Estimated by a model fitted to DFT

crystal  functional  remark  W$_{sep}$ [J m-2]
tetragonal Hf$_{2}$Si(001) on hexagonal TlInS$_{2}$(0001)  ML-predicted r2SCAN+rVV10  this method failed a lab check: work of separation  0.9
fcc Ni(110) on hexagonal SrP(10$\bar{1}$0)  ML-predicted r2SCAN+rVV10  this method failed a lab check: work of separation  2.59
β′-TaRu(101) on tetragonal Pd$_{4}$Se(110)  ML-predicted r2SCAN+rVV10  -  4.68
bcc Nb(110) on trigonal TiSe$_{2}$(0001)  ML-predicted r2SCAN+rVV10  -  2.29
cubic Ca(110) on TaN(10$\bar{1}$1) (P$\bar{6}$m2)  ML-predicted r2SCAN+rVV10  -  2.02
hexagonal Ru(0001) on orthorhombic LaInO$_{3}$(110)  ML-predicted r2SCAN+rVV10  this method failed a lab check: work of separation  1.69
hexagonal Hf(0001) on tetragonal TiSb$_{2}$(110)  ML-predicted r2SCAN+rVV10  -  3.4
tetragonal PrOBr(001) on cubic GaP(110)  ML-predicted r2SCAN+rVV10  -  0.2